In7Pd22V3 (space group Cmmm, no. 65)
functional: ML-r2SCAN meta-GGA
elastic shear modulus: 58 GPa

(10-10)-oriented magnesium carbonate surface (space group P321, no. 150), from the bulk band edges
functional: ML-HSE06 hybrid DFT
ionization energy: 8.92 eV